At the ML-r2SCAN+rVV10 level, rhombohedral RhF₃(10-14) with a trigonal BaMg₂Bi₂(10-11) overlayer (remark: this method failed a lab check) shows an ideal work of separation of 2.7 J/m2.
According to ML-r2SCAN+rVV10, cubic ZrRu(110) with a cubic Bi₄Si₃O₁₂(110) overlayer (remark: this method failed a lab check) has an ideal work of separation of 2.6 J/m2.
According to ML-r2SCAN+rVV10, orthorhombic CaH₂(100) with a NaCl-type HoN(100) overlayer (remark: this method failed a lab check) has an ideal work of separation of 0.9 J/m2.
According to ML-r2SCAN+rVV10, SiO₂(100) [P4₁2₁2] with a monoclinic Ba₃As₁₄(010) overlayer (remark: this method failed a lab check) has an ideal work of separation of 1.6 J/m2.
According to ML-r2SCAN+rVV10, I-42d MgGeAs2(001) on Fd-3m Ge(100), fit 2 (remark: this method failed a lab check) has an ideal work of separation of 1.6 J/m2.
According to ML-r2SCAN+rVV10, cubic Mo₃Ge(100) with a cubic LaRh₂(111) overlayer (remark: this method failed a lab check) has an ideal work of separation of 3.6 J/m2.
According to ML-r2SCAN+rVV10, cubic ZrO₂(111) with a tetragonal TeO₂(100) overlayer (remark: this method failed a lab check) has an ideal work of separation of 0.6 J/m2.
At the ML-r2SCAN+rVV10 level, hexagonal K₃As(10-10) with a monoclinic TiS₃(001) overlayer (remark: this method failed a lab check) shows an ideal work of separation of 0.6 J/m2.
According to ML-r2SCAN+rVV10, Pa-3 MgSe2(100) on Pn-3m Cu2O(111) (remark: this method failed a lab check) has an ideal work of separation of 1.1 J/m2.
At the ML-r2SCAN+rVV10 level, cubic Rb₂PbCl₆(100) with a CsCl-type TbZn(110) overlayer (remark: this method failed a lab check) shows an ideal work of separation of 1.7 J/m2.
At the ML-r2SCAN+rVV10 level, hexagonal MoTe₂(0001) with a chalcopyrite CuBS₂(110) overlayer (remark: this method failed a lab check) shows an ideal work of separation of 0.3 J/m2.
At the ML-r2SCAN+rVV10 level, Fm-3m NdS(100) on Pnma SnSi(110) (remark: this method failed a lab check) shows an ideal work of separation of 1.4 J/m2.